Estimated by a model fitted to DFT

Crystal & Theory & Work of separation per unit area [J/m²] \\
\hline
tetragonal LaCuOS (001)/ilmenite-type CaSnO$_3$ (10$\bar{1}$4) & ML-r2SCAN+rVV10 & 1.1 \\